Ir3GdSi2 in P6/mmm by ML-PBEsol → electron-phonon resistivity at 300 K 19.2 micro-ohm cm